Task: estimate the ML-DFT-r2SCAN result for Mo3 O10 Rb2 [C2/c].
Answer: sub-bandgap reflectance 0.073

Q: What does ML-DFT-r2SCAN give for Al1 Bi1 Ga2 O6 [C2/c]?
A: The sub-bandgap reflectance is 0.106.

Task: estimate the ML-DFT-HSE06 result for Ca2VGaSe3O3 [P21/c].
Answer: sub-bandgap reflectance 0.159

Q: What does ML-DFT-HSE06 give for Mn4Nb2O9 [P-3c1]?
A: The sub-bandgap reflectance is 0.132.

Task: estimate the ML-r²SCAN and HSE06 result for Cl2 Ni2 O1 [Fddd].
Answer: sub-bandgap reflectance 0.108

Q: What does ML-DFT-HSE06 give for Ba1 O4 S1 [Cmcm]?
A: The sub-bandgap reflectance is 0.0491.

Task: estimate the ML-DFT-HSE06 result for Bi1 O9 Ta3 [P2$_{1}$/m].
Answer: sub-bandgap reflectance 0.149

Task: estimate the ML-DFT-r2SCAN result for CsIn5Se8 [C2/m].
Answer: sub-bandgap reflectance 0.221

Task: estimate the ML-DFT-r2SCAN result for As4 Ca3 Ga2 [Pnnm].
Answer: sub-bandgap reflectance 0.275

Q: What does ML-DFT-HSE06 give for Bi2 F2 Ge1 O3 [P31m]?
A: The sub-bandgap reflectance is 0.129.

Task: estimate the ML-r²SCAN and r²SCAN+rVV10 result for Cd4 O1 Se3 [Pmn2$_{1}$].
Answer: sub-bandgap reflectance 0.193

Task: estimate the ML-r²SCAN+U+rVV10 and HSE06 result for Al2CoMoF12 [C2/c].
Answer: sub-bandgap reflectance 0.0354